# Properties predicted by machine learning for materials that may not exist

With ML-HSE06 hybrid DFT, we obtain for Ba2ZnSbN in P21/m an estimated band gap of 0.97 eV.

Calculations on orthorhombic Na2Cd(PO4)F in Pnma with ML-HSE06 hybrid DFT yield an estimated band gap of 4.99 eV.